formula  symmetry  system  theory  remark  result
CsIrSe2(10-12) surface  P-3m1, no. 164  -  ML-r2SCAN  -  specific surface energy 0.4 J m-2
As2Br3Mg6P  C2/m, no. 12  -  ML-HSE06  -  estimated band gap 2.4 eV
InMnO12P3Ti  C2, no. 5  -  ML-HSE06  -  estimated band gap 3.0 eV
rhodium  Fm-3m, no. 225  Nb in dilute solid solution  ML-r2SCAN  -  solution energy referenced to the solute's elemental chemical potential -2.0 eV
silver  P6_3/mmc, no. 194  Nb in dilute solid solution  ML-r2SCAN  -  solution energy referenced to the solute's elemental chemical potential 1.8 eV
MgF2(101) with a ScSb(100) overlayer, coincidence cell 2  -  -  ML-r2SCAN+rVV10  this method failed a lab check  ideal work of separation 0.6 J m-2
Cu7La8NiTbZr7  P4/mmm, no. 123  -  ML-r2SCAN  -  compression modulus 63 GPa
MoIr3 on Cd2SeTe(001)  -  -  ML-r2SCAN with HSE06 band edges  this method failed a lab check  electron Schottky barrier 0.2 eV
non-crystalline Si0.49Ca0.4Zr0.11O1.6  -  -  ML-r2SCAN+rVV10  a learned potential made the glass  energy of formation -3.2 eV/atom
Fm-3m LiI(100) on Pnma CaZrO3(001), fit 2  -  -  ML-r2SCAN+rVV10  this method failed a lab check  ideal work of separation 0.8 J m-2
AlF6GaV  P312, no. 149  -  ML-r2SCAN+U  -  shear modulus 13 GPa
AlB2-type YSi2(11-20) contact on CaF2(111)  -  -  ML-r2SCAN+rVV10 with HSE06 band edges  this method failed a lab check  electron Schottky barrier 2.7 eV